# Output of a DFT surrogate for known or invented materials (not first-principles results)

Q: What does ML-DFT-r2SCAN give for the Li/ZnO(0001) interface?
A: The interface energy is -6.66 J/m².

Q: What does ML-DFT-r2SCAN give for the Ti/AlGaSb2(001) interface?
A: The interface energy is -0.08 J/m².

Q: What does ML-DFT-r2SCAN give for the Er3Si5/AlP(001) interface?
A: The interface energy is 0.22 J/m².

Q: What does ML-DFT-r2SCAN give for the Cr3Si/ZnO(000-1) interface?
A: The interface energy is 0.72 J/m².

Task: estimate the ML-DFT-r2SCAN result for the YSn3/4H-SiC(000-1) interface.
Answer: interface energy 1.24 J/m²

Q: What does ML-DFT-r2SCAN give for the FeNi3/ZnSe(001) interface?
A: The interface energy is 1.90 J/m².

Q: What does ML-DFT-r2SCAN give for the TiGa3/AlGaN2(0001) interface?
A: The interface energy is 0.75 J/m².

Task: estimate the ML-DFT-r2SCAN result for the TiSi2/SiGe(001) interface.
Answer: interface energy 1.52 J/m²

Task: estimate the ML-DFT-r2SCAN result for Ni2Si on Ga2AsP(110).
Answer: interface energy 1.39 J/m²

Q: What does ML-DFT-r2SCAN give for Re2P on Si(111)?
A: The interface energy is 1.14 J/m².

Q: What does ML-DFT-r2SCAN give for the ScZn/ZnTe(110) interface?
A: The interface energy is -0.07 J/m².

Task: estimate the ML-DFT-r2SCAN result for the W5Si3/Si(111) interface, with segregated Te.
Answer: interface energy 1.51 J/m²

Q: What does ML-DFT-r2SCAN give for VB2 on CdZnTe2(001)?
A: The interface energy is 1.76 J/m².

Q: What does ML-DFT-r2SCAN give for the CuS/Ga2AsSb(110) interface?
A: The interface energy is 0.18 J/m².

Task: estimate the ML-DFT-r2SCAN result for the Mo2B/GaAs(110) interface.
Answer: interface energy 1.65 J/m²

Q: What does ML-DFT-r2SCAN give for IrSn on c-BN(001)?
A: The interface energy is 4.63 J/m².